Estimates for ideal, clean interfaces

Within ML-predicted r²SCAN+rVV10, a RuAl(110) [Pm-3m]/PrMg2(100) [Fd-3m] junction is found to have a work of separation W_sep of 3.03 J/m^2.

Within ML-predicted r²SCAN+rVV10, I4/mmm Gd2BiO2(103) on P4/mmm TiAlN2(001) [rock salt (100)] is found to have a work of separation W_sep of 1.46 J/m^2.

a WSi2(101) [I4/mmm]/MgGeAs2(100) [I-42d] junction was studied in ML-predicted r²SCAN+rVV10 (remark: this method failed a lab check: work of separation), where its work of separation W_sep equals 1.63 J/m^2.

Within ML-predicted r²SCAN+rVV10, Pm-3m SmRh(110) on Pnma LaLuO3(100) (remark: this method failed a lab check: work of separation) is found to have a work of separation W_sep of 1.77 J/m^2.

P-3m1 MgCl2(0001) on Fdd2 PtF4(010) was studied in ML-predicted r²SCAN+rVV10, where its work of separation W_sep equals 0.16 J/m^2.

a ZnP2(001) [P43212]/BN(100) [F-43m] junction was studied in ML-predicted r²SCAN+rVV10, where its work of separation W_sep equals 1.38 J/m^2.

Within ML-predicted r²SCAN+rVV10, a Cu6Sn5(100) [C2/c]/ScAlO3(100) [Pnma] junction (remark: this method failed a lab check: work of separation) is found to have a work of separation W_sep of 0.95 J/m^2.

a TaB2(10-11) [P6/mmm]/ZnF2(100) [P42/mnm] junction was studied in ML-predicted r²SCAN+rVV10 (remark: this method failed a lab check: work of separation), where its work of separation W_sep equals 0.76 J/m^2.

Within ML-predicted r²SCAN+rVV10, Pm-3m MgPd(111) on Cmcm Nb2B3(010) is found to have a work of separation W_sep of 3.39 J/m^2.

a TiS2(0001) [P-3m1]/ScCl3(0001) [R-3] junction was studied in ML-predicted r²SCAN+rVV10, where its work of separation W_sep equals 0.21 J/m^2.

a ThO2(111) [Fm-3m]/Bi2O2Te(101) [I4/mmm] junction was studied in ML-predicted r²SCAN+rVV10, where its work of separation W_sep equals 0.51 J/m^2.

a CrB(111) [Cmcm]/YCu5(10-10) [P6/mmm] junction was studied in ML-predicted r²SCAN+rVV10, where its work of separation W_sep equals 3.53 J/m^2.

a CoGa(110) [Pm-3m]/Ru5Si3(100) [Pbam] junction was studied in ML-predicted r²SCAN+rVV10, where its work of separation W_sep equals 3.66 J/m^2.

a NdGa2(10-11) [P6/mmm]/Ir(111) [Fm-3m] junction was studied in ML-predicted r²SCAN+rVV10, where its work of separation W_sep equals 3.96 J/m^2.

Within ML-predicted r²SCAN+rVV10, a MgAg(110) [Pm-3m]/AgCd2GaS4(100) [Pmn21] junction (remark: this method failed a lab check: work of separation) is found to have a work of separation W_sep of 1.17 J/m^2.

Within ML-predicted r²SCAN+rVV10, a NiSi2(111) [Fm-3m]/AcH2(111) [Fm-3m] junction is found to have a work of separation W_sep of 1.72 J/m^2.

an Ag(111) [Fm-3m]/RbGeI3(110) [Pm-3m] junction was studied in ML-predicted r²SCAN+rVV10 (remark: this method failed a lab check: work of separation), where its work of separation W_sep equals 0.45 J/m^2.

Within ML-predicted r²SCAN+rVV10, a Cu2ZnGeS4(001) [I-42m]/AlSb(110) [F-43m] junction is found to have a work of separation W_sep of 0.45 J/m^2.

Within ML-predicted r²SCAN+rVV10, an Yb(111) [Fm-3m]/Si(100) [Fd-3m] junction (remark: this method failed a lab check: work of separation) is found to have a work of separation W_sep of 2.95 J/m^2.

a Ti2AlN(0001) [P63/mmc]/Si3N4(0001) [P63/m] junction was studied in ML-predicted r²SCAN+rVV10 (remark: this method failed a lab check: work of separation), where its work of separation W_sep equals 4.4 J/m^2.

Within ML-predicted r²SCAN+rVV10, a PdAs2(100) [Pa-3]/NdN(100) [Fm-3m] junction (remark: this method failed a lab check: work of separation) is found to have a work of separation W_sep of 1.4 J/m^2.

a BaNbO3(100) [Pm-3m]/ZnIn2Te4(100) [I-4] junction was studied in ML-predicted r²SCAN+rVV10 (remark: this method failed a lab check: work of separation), where its work of separation W_sep equals 0.95 J/m^2.

Within ML-predicted r²SCAN+rVV10, Fd-3m ZrW2(110) on Pnma SrRuO3(010) is found to have a work of separation W_sep of 4.77 J/m^2.

a NdHg(111) [Pm-3m]/MoP(0001) [P-6m2] junction was studied in ML-predicted r²SCAN+rVV10, where its work of separation W_sep equals 3.35 J/m^2.